Crystal & Method & Remark & Electron barrier [eV] \\
\hline
amorphous Sr0.6La0.4O0.87N0.22/4H-SiC interface & ML-r2SCAN with hybrid band edges & a learned potential made the glass; this method failed a lab check & -0.72 \\
amorphous Ge0.9In0.1O1.95/Ge interface & ML-r2SCAN with hybrid band edges & a learned potential made the glass; this method failed a lab check & 1.04 \\
amorphous Si0.6Ge0.4O2/MoS2 monolayer interface & ML-r2SCAN with hybrid band edges & a learned potential made the glass; this method failed a lab check & 2.11 \\
amorphous ZnTiO3/GaN interface & ML-r2SCAN with hybrid band edges & a learned potential made the glass; this method failed a lab check & 0.96 \\
amorphous Zr0.7La0.3O1.85/In2AsP interface & ML-r2SCAN with hybrid band edges & a learned potential made the glass; this method failed a lab check & 2.71 \\
amorphous Lu0.8Ge0.2O1.16N0.29/GaN interface & ML-r2SCAN with hybrid band edges & a learned potential made the glass; this method failed a lab check & 1.11 \\
amorphous Mg0.7Ti0.3O1.3 on GaN & ML-r2SCAN with hybrid band edges & a learned potential made the glass; this method failed a lab check & 1.23 \\
amorphous SiO2/AlGaAs2 interface & ML-r2SCAN with hybrid band edges & a learned potential made the glass; this method failed a lab check & 2.94 \\
amorphous SiO2/SiGe interface & ML-r2SCAN with hybrid band edges, after melting in r2SCAN & this method failed a lab check & 3.63 \\
amorphous Al0.6Y0.4O1.29N0.14/WSe2 monolayer interface & ML-r2SCAN with hybrid band edges & a learned potential made the glass; this method failed a lab check & 2.13 \\
amorphous MgO0.73P0.18/GaN interface & ML-r2SCAN with hybrid band edges & a learned potential made the glass; this method failed a lab check & 0.51 \\
amorphous Sc0.7In0.3O1.5/Si3Ge interface & ML-r2SCAN with hybrid band edges & a learned potential made the glass; this method failed a lab check & 0.82 \\
amorphous Ti0.6Hf0.4O1.45N0.36/GaN interface & ML-r2SCAN with hybrid band edges & a learned potential made the glass; this method failed a lab check & 0.46 \\
amorphous P0.8La0.2O2.3 on Ge & ML-r2SCAN with hybrid band edges & a learned potential made the glass; this method failed a lab check & 4.74 \\
amorphous Si0.6Sc0.4O1.8/WSe2 monolayer interface & ML-r2SCAN with hybrid band edges & a learned potential made the glass; this method failed a lab check & 1.89 \\
amorphous Zr0.7Pr0.3O1.7/4H-SiC interface & ML-r2SCAN with hybrid band edges & a learned potential made the glass; this method failed a lab check; 4f levels left out & 0.24 \\
amorphous B1O1.29N0.14 on monolayer WS2 & ML-r2SCAN with hybrid band edges & a learned potential made the glass; this method failed a lab check & 3.11 \\
amorphous Y0.8Zr0.2O1.6/WS2 monolayer interface & ML-r2SCAN with hybrid band edges & a learned potential made the glass; this method failed a lab check & 3.01 \\
amorphous Sc0.6Sm0.4O1.5/4H-SiC interface & ML-r2SCAN with hybrid band edges & a learned potential made the glass; this method failed a lab check; 4f levels left out & 0.26 \\
amorphous Si0.8Ta0.2O2.1 on GaN & ML-r2SCAN with hybrid band edges & a learned potential made the glass; this method failed a lab check & 2.84 \\
amorphous Sm0.7Hf0.3O1.65/4H-SiC interface & ML-r2SCAN with hybrid band edges & a learned potential made the glass; this method failed a lab check; 4f levels left out & 0.09 \\
amorphous AlGaO3/GaN interface & ML-r2SCAN with hybrid band edges & a learned potential made the glass; this method failed a lab check & 1.33 \\
amorphous Hf0.6Si0.4O1.71N0.19 on monolayer WS2 & ML-r2SCAN with hybrid band edges & a learned potential made the glass; this method failed a lab check & 1.90 \\
amorphous Mg0.9Tl0.1O0.64N0.27 on Si & ML-r2SCAN with hybrid band edges & a learned potential made the glass; this method failed a lab check & 0.16 \\
amorphous Tm0.6Al0.4O1.09N0.27 on InAlAs2 & ML-r2SCAN with hybrid band edges & a learned potential made the glass; this method failed a lab check; 4f levels left out & 1.66 \\
amorphous B2O3/3C-SiC interface & ML-r2SCAN with hybrid band edges & a learned potential made the glass; this method failed a lab check & 4.24 \\
amorphous In0.8Sm0.2O1.5 on GaN & ML-r2SCAN with hybrid band edges & a learned potential made the glass; this method failed a lab check; 4f levels left out & -1.25 \\
amorphous Zn0.9Nd0.1O1.05/4H-SiC interface & ML-r2SCAN with hybrid band edges & a learned potential made the glass; this method failed a lab check; 4f levels left out & -1.72 \\
amorphous Dy0.9Zr0.1O1.55/MoS2 monolayer interface & ML-r2SCAN with hybrid band edges & a learned potential made the glass; this method failed a lab check; 4f levels left out & 3.32 \\
amorphous Ti0.7Nb0.3O2.15/Ge interface & ML-r2SCAN with hybrid band edges & a learned potential made the glass; this method failed a lab check & 1.09 \\
amorphous Nb0.9B0.1O1.75N0.44/SiGe3 interface & ML-r2SCAN with hybrid band edges & a learned potential made the glass; this method failed a lab check & 0.46 \\
amorphous Al0.6Ta0.4O1.9/InGaAs2 interface & ML-r2SCAN with hybrid band edges, after melting in r2SCAN & this method failed a lab check & 2.67 \\